* tetragonal ZnBeGe2N4 (No. 82), Al-for-Zn substitution (Al_Zn): ML-DFT-HSE06 (remark: further charges may be stable) ε(0/+1) − E_v 3.81 eV
* tetragonal potassium bifluoride (KHF2) (No. 140), Zr-for-K substitution (Zr_K): ML-r²SCAN with HSE06 band edges (remark: further charges may be stable) ε(0/+1) − E_v 7.27 eV
* tetragonal silver aluminum telluride (AgAlTe2) (No. 122), F-for-Te substitution (F_Te): ML-DFT-HSE06 (remark: further charges may be stable) ε(0/+1) − E_v 1.16 eV
* tetragonal AgCuCdSiTe4 (No. 82), Sm-for-Cd substitution (Sm_Cd): ML-r²SCAN+rVV10 with HSE06 band edges (remark: further charges may be stable; 4f levels left out) ε(0/+1) − E_v 1.07 eV